Output of a DFT surrogate for real and hypothetical materials:

Calculations on the junction between Al0.25Ga0.75As0.25P0.75 and In0.25Ga0.75P, strained to InP (001) with ML-HSE06 with spin–orbit coupling yield a predicted Eg(In0.25Ga0.75P) of 1.19 eV.
With ML-HSE06 with spin–orbit coupling, we obtain for the junction between Hg0.5Zn0.5Se0.5Te0.5 and CdS0.25Se0.75, strained to GaSb (110) a predicted Eg(CdS0.25Se0.75) of 1.48 eV.
Calculations on the junction between GaAs0.125P0.875 and In0.6875Ga0.3125As0.0625P0.9375, strained to In0.25Ga0.75As (001) with ML-HSE06 with spin–orbit coupling yield a predicted Eg(In0.6875Ga0.3125As0.0625P0.9375) of 1.52 eV.
Calculations on AlAs0.625Sb0.375/In0.6875Al0.0625Ga0.25As on InP(001) with ML-HSE06 with spin–orbit coupling yield a predicted Eg(In0.6875Al0.0625Ga0.25As) of 0.591 eV.
With ML-HSE06 with spin–orbit coupling, we obtain for In0.5625Ga0.4375As0.875P0.125/Al0.4375Ga0.5625As0.0625Sb0.9375 on In0.1875Al0.8125Sb(001) a predicted Eg(Al0.4375Ga0.5625As0.0625Sb0.9375) of 0.88 eV.
Calculations on Si/MgS0.5625Se0.3125Te0.125 on Si(001) with ML-HSE06 with spin–orbit coupling yield a predicted Eg(MgS0.5625Se0.3125Te0.125) of 2.19 eV.
With ML-HSE06 with spin–orbit coupling, we obtain for the junction between Cd0.1875Zn0.8125O and GaN, strained to ZnO (0001) a predicted Eg(GaN) of 2.91 eV.
With ML-HSE06 with spin–orbit coupling, we obtain for the junction between In0.125Ga0.875As0.1875P0.8125 and Al0.8125Ga0.1875As0.25P0.75, strained to GaP (001) a predicted Eg(Al0.8125Ga0.1875As0.25P0.75) of 1.98 eV.
With ML-HSE06 with spin–orbit coupling, we obtain for the junction between Al0.0625Ga0.9375As0.5625Sb0.4375 and AlAs0.75Sb0.25, strained to GaAs (001) a predicted Eg(AlAs0.75Sb0.25) of 1.40 eV.
With ML-HSE06 with spin–orbit coupling, we obtain for the junction between In0.25Ga0.75P and Al0.6875Ga0.3125As, strained to In0.0625Al0.9375As (001) a predicted Eg(Al0.6875Ga0.3125As) of 1.94 eV.
Calculations on the junction between GaAs0.875P0.125 and Zn0.1875Mg0.8125S0.75Se0.25, strained to GaAs (001) with ML-HSE06 with spin–orbit coupling yield a predicted Eg(Zn0.1875Mg0.8125S0.75Se0.25) of 3.82 eV.
With ML-HSE06 with spin–orbit coupling, we obtain for the junction between In0.8125Ga0.1875As and GaAs0.5P0.5, strained to GaAs (001) a predicted Eg(GaAs0.5P0.5) of 1.70 eV.
Calculations on the junction between Si0.75Ge0.25 and Si0.8125Ge0.1875, strained to Si0.0625Ge0.9375 (001) with ML-HSE06 with spin–orbit coupling yield a predicted Eg(Si0.8125Ge0.1875) of 0.546 eV.
Calculations on the junction between In0.125Al0.875As and In0.6875Al0.3125As0.6875P0.3125, strained to In0.375Ga0.625As (001) with ML-HSE06 with spin–orbit coupling yield a predicted Eg(In0.6875Al0.3125As0.6875P0.3125) of 1.32 eV.
With ML-HSE06 with spin–orbit coupling, we obtain for the junction between In0.5Ga0.5As and Al0.4375Ga0.5625As, strained to In0.375Al0.625As (001) a predicted Eg(Al0.4375Ga0.5625As) of 1.49 eV.
With ML-HSE06 with spin–orbit coupling, we obtain for the junction between Al0.6875Ga0.3125P0.625Sb0.375 and GaAs0.3125P0.6875, strained to GaAs (001) a predicted Eg(GaAs0.3125P0.6875) of 1.66 eV.
Calculations on the junction between In0.75Al0.125Ga0.125P and In0.125Ga0.875As0.8125P0.1875, strained to GaAs (001) with ML-HSE06 with spin–orbit coupling yield a predicted Eg(In0.125Ga0.875As0.8125P0.1875) of 1.31 eV.
With ML-HSE06 with spin–orbit coupling, we obtain for the junction between In0.75Al0.25As0.375P0.625 and InAs, strained to GaAs (001) a predicted Eg(InAs) of 0.362 eV.
Calculations on AlAs0.25Sb0.75/In0.1875Al0.5Ga0.3125P0.1875Sb0.8125 on InAs(001) with ML-HSE06 with spin–orbit coupling yield a predicted Eg(In0.1875Al0.5Ga0.3125P0.1875Sb0.8125) of 1.19 eV.
With ML-HSE06 with spin–orbit coupling, we obtain for InP0.1875Sb0.8125/Al0.75Ga0.25As0.0625Sb0.9375 on In0.25Ga0.75As(001) a predicted Eg(Al0.75Ga0.25As0.0625Sb0.9375) of 0.89 eV.
Calculations on the junction between GaAs0.1875Sb0.8125 and GaSb, strained to GaAs0.0625Sb0.9375 (001) with ML-HSE06 with spin–orbit coupling yield a predicted Eg(GaSb) of 0.620 eV.
Calculations on the junction between Zn0.4375Cd0.5625Se and In0.25Ga0.75As0.6875Sb0.3125, strained to GaSb (110) with ML-HSE06 with spin–orbit coupling yield a predicted Eg(In0.25Ga0.75As0.6875Sb0.3125) of 0.219 eV.
With ML-HSE06 with spin–orbit coupling, we obtain for In0.25Al0.75As/In0.1875Ga0.8125As0.625P0.375 on GaAs(001) a predicted Eg(In0.1875Ga0.8125As0.625P0.375) of 1.45 eV.
With ML-HSE06 with spin–orbit coupling, we obtain for Hg0.5625Zn0.4375Te/InAs0.5P0.5 on In0.5Al0.5Sb(001) a predicted Eg(InAs0.5P0.5) of 0.302 eV.